# Approximate values from a learned model for known or invented materials

compound	method	remark	mass per unit volume [g/cm3]
amorphous La62Ag22Se16 (at.%)	ML-r2SCAN+rVV10	a learned potential made the glass	6.6